1. glassy Ge-Sb-Te (34 at.% Sb and 25 at.% Te, balance Ge): ML-r2SCAN with HSE06's shift (remark: a learned potential made the glass; this method failed a lab check) predicted optical band gap (Tauc) 0.27 eV